Compound; Space group; System; Theory; Remark; Result
YBO2Te; P2, #3; -; ML-r2SCANh; -; predicted band gap 2.4 eV
Li2ZnFe3B5; P-3, #147; -; ML-r2SCAN; -; predicted band gap 0.0 eV
RbNb2PSe10; Pc; -; ML-r2SCAN+rVV10; without LO-TO splitting; maximum zone-center phonon frequency (no LO-TO splitting) 448 cm-1
SrSiSbAsP2; C2/c; (100) surface, from the bulk band edges; ML-HSE06; -; valence band maximum below the vacuum level 4.5 eV
interface of β-Al1.5Ga0.5O3 with β-Al0.75Ga1.25O3 grown on β-Al1.25Ga0.75O3(001); -; -; an ML model of a dielectric-dependent hybrid+SOC; this method failed a lab check; CBM of β-Al0.75Ga1.25O3 relative to β-Al1.5Ga0.5O3 -0.7 eV
Zn(0001) on LaGaO3(010) (orthorhombic perovskite structure); -; -; ML-r2SCAN+rVV10; this method failed a lab check; interfacial cleavage energy 1.7 J m⁻²
GeN2; Pa-3; Si on Ge's site; an ML model of the study of a defect (r2SCAN, against HSE06's band edges); further charges may be stable; defect formation energy (DFE) with EF at the center of the band gap, under defect-favoring growth conditions 0.1 eV
Na7In21AgF45; Fm-3m; -; ML-r2SCAN; -; electron effective mass 1.0 m₀